Machine-learning estimates, not calculations

When Mg on Zr's site next to P on O's site in m-ZrO2 is calculated with ML-HSE06, the reaction energy gain for Mg_Zr(0) + P_O(+7) → Mg_Zr–P_O(+7) is 2.51 eV.
When the nearest-neighbour pair of Si on the C sublattice and Sn occupying one C site in 4H-SiC is calculated with estimated HSE06, the association energy for Si_C(0) + Sn_C(+1) → Si_C–Sn_C(+1) is 0.38 eV.